Neural-network predictions for materials that may not exist:

According to ML-r2SCAN with HSE06's shift, a-(TiO<sub>2</sub>)<sub>0.584</sub>(BaO)<sub>0.314</sub>(Nb<sub>2</sub>O<sub>5</sub>)<sub>0.081</sub>(SiO<sub>2</sub>)<sub>0.022</sub> (remark: a learned potential made the glass; this method failed a lab check) has an estimated optical gap E<sub>opt</sub> from Tauc extrapolation of 4.39 eV.